Estimated by a model fitted to DFT

crystal & functional & remark & result \\
\hline
Im-3m Nb(110) on I-42d CuAlTe2(001) & estimated r2SCAN+rVV10 & this method failed a lab check: work of separation & interface separation energy 2.13 J m⁻² \\
F-43m GaP(110) on F-43m AgI(100) & estimated r2SCAN+rVV10 & - & interface separation energy 0.42 J m⁻² \\
Pt₆Si₅(001) [P2₁/m] covered by AlTi₄N₃(0001) [P6₃/mmc] & estimated r2SCAN+rVV10 & - & interface separation energy 4.76 J m⁻² \\
film of CuPd(110) on Ca-terminated orthorhombic perovskite-type CaTiO₃(010) & estimated r2SCAN+rVV10 & this method failed a lab check: a work of adhesion's change between two substrates & work of interfacial separation per unit area 1.09 J m⁻² \\
CuBr(110) [F4̄3m] covered by Sr₃SnO(100) [Pm3̄m] & estimated r2SCAN+rVV10 & this method failed a lab check: work of separation & interface separation energy 1.3 J m⁻² \\
Im-3m Fe(110) on I222 Ag2BaSnS4(100) & estimated r2SCAN+rVV10 & this method failed a lab check: work of separation & interface separation energy 2.03 J m⁻² \\
ZrO₂(110) [Fm3̄m] covered by Cs(110) [Im3̄m] & estimated r2SCAN+rVV10 & this method failed a lab check: work of separation & interface separation energy 0.53 J m⁻² \\
FeSe₂(101) [Pnnm] covered by CrN(100) [Fm3̄m] & estimated r2SCAN+rVV10 & - & interface separation energy 0.86 J m⁻² \\
SnF₄(001) [I4/mmm] covered by BN(110) [F4̄3m] & estimated r2SCAN+rVV10 & - & interface separation energy 0.22 J m⁻² \\
Pm-3m TiIr3(110) on P4/nmm SnO(001) & estimated r2SCAN+rVV10 & this method failed a lab check: work of separation & interface separation energy 2.12 J m⁻² \\
HgF₂(111) [Fm3̄m] covered by Ta₂Si(112) [I4/mcm] & estimated r2SCAN+rVV10 & this method failed a lab check: work of separation & interface separation energy 3.52 J m⁻² \\
NaCl(100) [Fm3̄m] covered by CrO₂(100) [P4₂/mnm] & estimated r2SCAN+rVV10 & this method failed a lab check: work of separation & interface separation energy 0.48 J m⁻² \\
NdSe(100) [Fm3̄m] covered by ScRh₃(100) [Pm3̄m] & estimated r2SCAN+rVV10 & - & interface separation energy 2.94 J m⁻² \\
LaYO₃(110) [Pnma] covered by Ni₂In₃(0001) [P3̄m1] & estimated r2SCAN+rVV10 & this method failed a lab check: work of separation & interface separation energy 0.96 J m⁻² \\
Co₂FeAl(111) [Fm3̄m] covered by Ti₂GaN(0001) [P6₃/mmc] & estimated r2SCAN+rVV10 & - & interface separation energy 4.98 J m⁻² \\
MgH₂(110) [P4₂/mnm] covered by K₂PdCl₄(001) [P4/mmm] & estimated r2SCAN+rVV10 & - & interface separation energy 0.07 J m⁻² \\
VB₂(101̄1) [P6/mmm] covered by Sr(0001) [P6₃/mmc] & estimated r2SCAN+rVV10 & - & interface separation energy 2.03 J m⁻² \\
Ce(111) on WB(112) (α-MoB structure) & estimated r2SCAN+rVV10 & this method has passed no lab check, and failed one on pairs that react & work of interfacial separation per unit area 3.49 J m⁻² \\
Pt(100) [Fm3̄m] covered by Cr₅B₃(101) [I4/mcm] & estimated r2SCAN+rVV10 & - & interface separation energy 5.61 J m⁻² \\
NbRuSb(100) [F4̄3m] covered by Cu(100) [Fm3̄m] & estimated r2SCAN+rVV10 & this method failed a lab check: work of separation & interface separation energy 2.5 J m⁻² \\
YP(100) [Fm3̄m] covered by Ag(111) [Fm3̄m] & estimated r2SCAN+rVV10 & - & interface separation energy 1.25 J m⁻² \\
BaTiO₃(112̄0) [R3m] covered by BaNbO₃(100) [Pm3̄m] & estimated r2SCAN+rVV10 & this method failed a lab check: work of separation & interface separation energy 1.76 J m⁻² \\
Cs₂Se₃(010) [Cmc2₁] covered by La₂TiO₅(001) [Pnma] & estimated r2SCAN+rVV10 & - & interface separation energy 0.6 J m⁻² \\
W(110) [Im3̄m] covered by Pd₂B(010) [Pnnm] & estimated r2SCAN+rVV10 & - & interface separation energy 4.45 J m⁻² \\